Estimated by a model fitted to DFT

Compound	Space group	System	Functional	Result
monoclinic hafnium oxide	-	Cr–Sr defect pair (Cr_i–Sr_Hf)	ML-estimated HSE06	binding energy (positive if they attract) (between neutral defects) 5.56 eV
4H-silicon carbide	No. 186	Si–La defect pair (Si_C–La_C)	ML-HSE06	binding energy (positive if they attract) (La_C(+3) + Si_C(+1) → La_C–Si_C(+4)) 0.6 eV